Formula	Symmetry	Functional	Remark	Estimated lowest direct bandgap including spin-orbit interaction [eV]
La12Sn5S28	P1, #1	ML-GW (G0W0 from r2SCAN)	-	2.90
W19S36	R3, #146	ML-HSE06	-	1.49
Ca5Sn2As6	Pbam, #55	ML-HSE06	-	0.71
Bi2Ti4O11	C2/m	ML-HSE06	-	3.75
SrTa2N4	Cc	ML-HSE06	-	3.70
ReH7Si2O5	P-1, #2	ML-r2SCAN+rVV10	-	2.42
KTlSc2S4	P21/m	ML-HSE06	-	2.52
K10La2Y2Sb6Te11S9	P1	ML-r2SCAN+rVV10	-	1.46
Mg2TiO3(TeO3)	R3, #146	ML-HSE06	-	4.05
GeHf3S8	R-3m	ML-GW (G0W0 from r2SCAN)	-	1.26
Re2TeH14C4S10O2	P3_221, #154	ML-r2SCAN+rVV10	-	2.05
Na2Al4BiSb6As3	Fm-3m, #225	ML-r²SCAN	-	0.72
MgZrIr2Sb2	I-42d, #122	ML-HSE06	-	0.66
lanthanum metaborate	C2, #5	ML-r²SCAN	-	5.64
Ac6Pr4Cu5O20	C2/m, #12	ML-r²SCAN	4f levels left out	0.88
Ba3ZrO5	P6_3/mmc, #194	ML-HSE06	-	3.63
FrTl2TaN4	P-1	ML-r2SCAN+rVV10	-	1.36
Ba2ScS3F	I4mm, #107	ML-HSE06	-	2.82
Zr2SiSn3Os6O24	R3m, #160	ML-r²SCAN	-	0.49
C10H8N12O2Zn2	C2/c, #15	ML-HSE06	-	4.39
TlTbP2Se6	P21	ML-r2SCAN+rVV10	4f levels left out	1.75
BeP2	P43212	ML-GW (G0W0 from r2SCAN)	-	2.42
TmAg2HgI4Cl3	C2, #5	ML-r2SCAN+rVV10	4f levels left out	1.95
CaMgRh2O5	Pmc2_1, #26	ML-HSE06	-	2.55
C7H3N4Cl	P2_1, #4	ML-HSE06	-	3.73
Cs2CdBr2F2	I4/mmm, #139	ML-r2SCAN+rVV10	-	3.81
LiScBaTe3	P-1	ML-HSE06	-	1.43
Sr3MgTa2O9	P-3m1	ML-r²SCAN	-	3.99
Cs10Mg3Cd2P10S30	P2_1, #4	ML-r2SCAN+rVV10	-	2.76
AsSF	P2_12_12_1, #19	ML-HSE06	-	3.49
Rb3NbS2Se2	Fmm2, #42	ML-r2SCAN+rVV10	-	2.31
K2BaCl4	C2/m	ML-r2SCAN+rVV10	-	5.42